A fitted model's guesses for possibly hypothetical materials

We ran ML-r2SCAN meta-GGA on the (011) facet of Bi3Se (bismuth selenide) in Cmcm and found that its E_vac − E_F is 4.19 eV. We ran ML-r2SCAN meta-GGA on the (012) surface of Zr2Co3Ni4 in Fmmm and found that its E_vac − E_F is 4.18 eV. When the (103) facet of Y5Pt2Bi intermetallic in I4/mcm is calculated with ML-r2SCAN meta-GGA, the E_vac − E_F is 3.06 eV. We ran ML-r2SCAN meta-GGA on the (103) facet of FeCo2Pd3 intermetallic in P4/mmm and found that its E_vac − E_F is 4.79 eV. We ran ML-r2SCAN meta-GGA on the (221) facet of Hf3In2 intermetallic in P4/mbm and found that its E_vac − E_F is 4.13 eV. When the (231) facet of BaAu4Ga4 intermetallic in I4/m is calculated with ML-r2SCAN meta-GGA, the E_vac − E_F is 3.76 eV. We ran ML-r2SCAN meta-GGA on the (11-20) surface of MoN in P63mc and found that its E_vac − E_F is 4.05 eV. When the (10-14) facet of Ag6Al7 intermetallic in R-3m is calculated with ML-r2SCAN meta-GGA, the E_vac − E_F is 4.28 eV.